Neural-network predictions for materials that may not exist.

Gd3Nb4O3 (I4/mmm); ML-DFT-r2SCAN; estimated VBM–CBM gap: 0.00 eV
La9Ga2Sn12BiO42 (P21/m); ML-DFT-r2SCAN; estimated VBM–CBM gap: 2.86 eV
CaYSc2S4 (P2/m); ML-B3LYP; estimated VBM–CBM gap: 0.00 eV
Y5Pd4Cu (P4/mmm); ML-DFT-r2SCAN; estimated VBM–CBM gap: 0.00 eV